Estimated by a model fitted to DFT

According to ML-estimated r2SCAN+rVV10, a Ta(110)/V-terminated V2AlC(0001) stack (remark: this method has passed no lab check, and failed one on pairs that react) has a work of separation of 5.21 J/m².
According to ML-estimated r2SCAN+rVV10, Fm-3m ErSb(100) on Pm-3m SmRh(111) has a work of separation of 2.08 J/m².
At the ML-estimated r2SCAN+rVV10 level, P42/ncm AuBr(001) on a Pn-3m Ag2O(100) substrate shows a work of separation of 0.62 J/m².
According to ML-estimated r2SCAN+rVV10, Cmcm KCuO2(010) on a P-4m2 Si3Ge(210) [diamond structure (310)] substrate has a work of separation of 1.57 J/m².
At the ML-estimated r2SCAN+rVV10 level, Pnma TiB(001) on a Pm-3m ThRh3(100) substrate shows a work of separation of 5.64 J/m².
At the ML-estimated r2SCAN+rVV10 level, Pm-3m YAg(110) on a P-31m Ta2N(10-10) substrate shows a work of separation of 2.86 J/m².
According to ML-estimated r2SCAN+rVV10, Fm-3m Al(110) on a P6/mmm Li3N(11-20) substrate (remark: this method failed a lab check: work of separation) has a work of separation of 1.86 J/m².
According to ML-estimated r2SCAN+rVV10, Pnma Ni2Ge(101) on P2/c ScTaO4(010) (remark: this method failed a lab check: work of separation) has a work of separation of 1.08 J/m².
At the ML-estimated r2SCAN+rVV10 level, P6/mmm ScB2(11-20) on a P63/mmc Cd(10-10) substrate shows a work of separation of 2.15 J/m².
According to ML-estimated r2SCAN+rVV10, F-43m ZnS(110) on a C2/m AlNbO4(20-1) substrate has a work of separation of 0.39 J/m².
According to ML-estimated r2SCAN+rVV10, P4/mbm V3B2(201) on a R-3m KLaTe2(10-14) substrate (remark: this method failed a lab check: work of separation) has a work of separation of 1.32 J/m².
According to ML-estimated r2SCAN+rVV10, Fm-3m TaN(100) on a Pm-3m YMg(110) substrate has a work of separation of 2.51 J/m².
According to ML-estimated r2SCAN+rVV10, R-3m Bi(01-15) on a R-3m MgAl2Se4(0001) substrate (remark: this method failed a lab check: work of separation) has a work of separation of 0.19 J/m².
At the ML-estimated r2SCAN+rVV10 level, P-3m1 Ag2F(10-10) on a F-43m AlSb(110) substrate (remark: this method failed a lab check: work of separation) shows a work of separation of 1.28 J/m².
According to ML-estimated r2SCAN+rVV10, Fm-3m ThN(111) on a Fddd TiSi2(010) substrate has a work of separation of 2.94 J/m².
At the ML-estimated r2SCAN+rVV10 level, I4/mmm Pa(110) on a Pnma NiSi(001) substrate shows a work of separation of 4.31 J/m².
According to ML-estimated r2SCAN+rVV10, Pm-3m YZn(100) on a Fd-3m YIr2(111) substrate has a work of separation of 3.57 J/m².
According to ML-estimated r2SCAN+rVV10, Fm-3m Na2O(111) on a P-6m2 InSe(0001) substrate has a work of separation of 0.32 J/m².
According to ML-estimated r2SCAN+rVV10, Fm-3m Co2FeAl(110) on a C2/c Cu6Sn5(100) substrate has a work of separation of 2.78 J/m².
At the ML-estimated r2SCAN+rVV10 level, Fdd2 Y3Ge5(011) on P4/mmm MnGa(001) shows a work of separation of 2.64 J/m².
At the ML-estimated r2SCAN+rVV10 level, R-3m LaCuO2(01-12) on a Pm-3m Na3OCl(100) substrate shows a work of separation of 0.83 J/m².
At the ML-estimated r2SCAN+rVV10 level, Im-3m Fe(111) on an Im-3m Na(110) substrate shows a work of separation of 1.22 J/m².
According to ML-estimated r2SCAN+rVV10, F-43m CdSe(100) on P-3m1 BaMg2P2(10-11) has a work of separation of 0.95 J/m².
At the ML-estimated r2SCAN+rVV10 level, Pnma Nb2C(011) on a P4/nmm LaOF(001) substrate (remark: this method failed a lab check: work of separation) shows a work of separation of 1.05 J/m².